Crystal  Space group  System  Functional  Enthalpy of solution from the pure element [eV]
C (carbon)  P6_3/mmc  isolated Mn impurity  ML-r²SCAN+rVV10  5.04
Au (gold)  Fm-3m  isolated La impurity  ML-r²SCAN  -2.16
β-hafnium  -  isolated Pd impurity  ML-r²SCAN  -0.71
Ni  Fm-3m  dilute Ga solute  ML-r²SCAN  -0.98
Sn (tin)  I4_1/amd  isolated Ga impurity  ML-r²SCAN  0.26
As (arsenic)  R-3m  isolated Ti impurity  ML-r²SCAN+rVV10  -0.27
bcc copper  -  isolated As impurity  ML-r²SCAN  0.37
Zr (zirconium)  P6_3/mmc  isolated Sr impurity  ML-r²SCAN  1.94
bcc cobalt  -  isolated In impurity  ML-r²SCAN  1.00
Ca (calcium)  Im-3m  isolated Ge impurity  ML-r²SCAN  -0.88
bct indium  -  isolated Pt impurity  ML-r²SCAN  -0.41
Zn  I41/amd  dilute Al solute  ML-r²SCAN  0.11
Ru (ruthenium)  P6_3/mmc  isolated Au impurity  ML-r²SCAN  1.45
Ge (germanium)  I4_1/amd  isolated Fe impurity  ML-r²SCAN  1.11
face-centered cubic rhodium  -  isolated Sn impurity  ML-r²SCAN  -0.70
α-tungsten  -  isolated Hf impurity  ML-r²SCAN  -0.17